AgLi2Sb in No. 216, (331) face | ML-r²SCAN | ionization energy 3.53 eV
Cs2MgTe4Zr in No. 15, (001) face | ML-r2SCAN+rVV10 | ionization energy 4.48 eV